| Compound | Method | Remark | Schottky barrier height for electrons [eV] |
|---|---|---|---|
| Cs(100) on a LaP(100) substrate | ML-r2SCAN+rVV10 with HSE06 band edges | this method failed a lab check | -0.55 |
| NbB(010) on a NaI(100) substrate | ML-r2SCAN+rVV10 with HSE06 band edges | this method failed a lab check | 0.61 |
| Pnma Co2Si(001) on P4/nmm LaOF(001), fit 3 | ML-r2SCAN+rVV10 with HSE06 band edges | this method failed a lab check | 3.29 |
| Fe(100) on a hexagonal MoTe₂(0001) substrate | ML-r2SCAN+rVV10 with HSE06 band edges | this method failed a lab check | 0.37 |
| ScSb(100) on a Se(101̄0) substrate | ML-r2SCAN+rVV10 with HSE06 band edges | this method failed a lab check | 0.76 |
| NbAs(001) on a BaSe(100) substrate | ML-r2SCAN+rVV10 with HSE06 band edges | this method failed a lab check | 0.21 |
| Pt₃Te₄(0001) on a CaI₂(0001) substrate | ML-r2SCAN+rVV10 with HSE06 band edges | this method failed a lab check | 2.07 |
| V₂B₃(010) on a GaP(110) substrate | ML-r2SCAN+rVV10 with HSE06 band edges | this method failed a lab check | 1.37 |
| Fe(110) on a Sr₃P₄(010) substrate | ML-r2SCAN+rVV10 with HSE06 band edges | this method failed a lab check | 0.60 |
| Co₂B(101) on a HfSiO₄(110) substrate | ML-r2SCAN+rVV10 with HSE06 band edges | this method failed a lab check | 2.53 |
| HoTl(110) on a Zn₂V₂O₇(110) substrate | ML-r2SCAN+rVV10 with HSE06 band edges | this method failed a lab check; 4f levels left out | 0.25 |
| Mo(100) on a Cu₂CdSiTe₄(110) substrate | ML-r2SCAN+rVV10 with HSE06 band edges | this method failed a lab check | 0.67 |
| Fe₄N(110) on a PrScO₃(100) substrate | ML-r2SCAN+rVV10 with HSE06 band edges | this method failed a lab check; 4f levels left out | 2.40 |
| TaN(101̄0) [P6̄2m] on a Li₃As(0001) substrate | ML-r2SCAN+rVV10 with HSE06 band edges | this method failed a lab check | 0.01 |
| Al(110) on a BaTiF₆(112̄0) substrate | ML-r2SCAN+rVV10 with HSE06 band edges | this method failed a lab check | 0.45 |
| Ca(110) on a BeTe(100) substrate | ML-r2SCAN+rVV10 with HSE06 band edges | this method failed a lab check | 0.89 |